# Neural-network predictions for possibly hypothetical materials

Crystal	Space group	Theory	Vibrational free energy at 200 K [meV per atom]
lutetium oxycarbonate (Lu2O2(CO3))	C2/c	ML-DFT (r2SCAN)	76
N3Ta2	P-3m1	ML-DFT (r2SCAN)	61
BaLa2S4	Pnma	ML-DFT (r2SCAN)	4
OSe3Tl2Zn	P-1	ML-r2SCAN+rVV10	-9
C3Ca4Sc35Si28	Pm	ML-DFT (r2SCAN)	32
Bi3Sr	Pm-3m	ML-DFT (r2SCAN)	-45
GaRu	Pm-3m	ML-DFT (r2SCAN)	10
MnNi2Y3	Fd-3m	ML-DFT (r2SCAN)	-3
Ba2HgSe5Zn2	I-4m2	ML-r2SCAN+rVV10	-16
ordered Cs0.75K0.25F	Cmmm	ML-DFT (r2SCAN)	-15
FNi5O12V3	P6_3/m	ML-DFT (r2SCAN)	63
AgCsTe2	Pmn2_1	ML-r2SCAN+rVV10	-37